Machine-learning estimates, not calculations

estimated HSE06 gives a single Ni interstitial next to an interstitial H atom in diamond cubic Si a binding energy associated with H_i(-1) + Ni_i(0) → H_i–Ni_i(-1) of 0.6 eV.
ML-estimated HSE06 predicts that a single Mg atom replacing Hf paired with Cr at an interstitial site at nearest-neighbour distance in ferroelectric orthorhombic HfO2 has a pair binding energy (Mg_Hf(-2) + Cr_i(+4) → Mg_Hf–Cr_i(+2)) of 2.87 eV.